Neural-network predictions (not simulated directly):

formula & symmetry & case & method & remark & result \\
\hline
Au(100)/1L PtS2 contact & - & - & ML-r²SCAN+rVV10 & - & unrelaxed W_sep 0.85 J/m2 \\
R-3 CaSnF6(01-12) on R-3c Al2O3(0001) & - & - & ML-r²SCAN+rVV10 with HSE06 band edges & - & valence-band edge of CaSnF6 above that of Al2O3 -3.32 eV \\
VNb7 & Im-3m & v(Nb) migration, path: the easiest & ML-r²SCAN on a learned potential's paths & - & E_m 0.63 eV \\
P2Nb3O10 & Pmn2_1 & - & ML-HSEsol & - & predicted band gap 0.88 eV \\
CaO & Fm-3m & (311) surface, from the bulk band edges & ML-HSE06 & - & E_vac − E_VBM 4.78 eV \\
rock-salt gadolinium phosphide & - & - & ML-r²SCAN, quasi-harmonic to first order & - & α_V/3 at 300 K (r2SCAN) 9.3 ppm/°C \\
amorphous Si$_{0.67}$Zr$_{0.24}$Al$_{0.09}$O$_x$N$_y$ (N/(N+O) = 0.16) & - & - & ML-r²SCAN with HSE06's shift & a learned potential made the glass; this method failed a lab check & predicted Tauc gap energy E_T 4.59 eV \\
Pd(100)/1L arsenene contact & - & - & ML-r²SCAN+rVV10 with HSE06 band edges & this method failed a lab check & n-SBH 0.98 eV \\
non-crystalline Se0.63Ge0.26Ga0.11 & - & - & ML-r²SCAN+D3 & a learned potential made the glass & formation energy -0.29 eV per atom \\
Th2B2C3 & Pbam & - & ML-r2SCAN & - & plasma frequency 3.00 eV \\
fcc Ni(100) on a cubic BAs(100) substrate & - & - & ML-r²SCAN+rVV10 with HSE06 band edges & this method failed a lab check & n-SBH 1.44 eV \\
Fm-3m K2Te(111) on I-42d SiO2(100), fit 2 & - & - & ML-r²SCAN+rVV10 & this method failed a lab check & ideal work of separation 0.98 J/m2 \\
Sr6Zn3B6Sb7 & P2_1/c & - & ML-r²SCAN+rVV10 & - & effective hole mass 0.71 m0 \\
Pr2GdO4Br & P-1 & - & ML-r2SCAN & - & bulk modulus K 72 GPa \\
RbHfF5 & Cmce & Ba on Rb's site & ML-r²SCAN with HSE06 band edges & further charges may be stable & donor level (+/0) above E_v 7.84 eV \\
β-(Al0.25Ga0.75)2O3/β-Al0.5In0.25Ga1.25O3 heterostructure, pseudomorphic on β-Al0.75Ga1.25O3(001) & - & - & an ML model of a dielectric-dependent hybrid with spin–orbit coupling & this method failed a lab check & valence-band edge of β-Al0.5Ga1.5O3 above that of β-Al0.5In0.25Ga1.25O3 -0.09 eV \\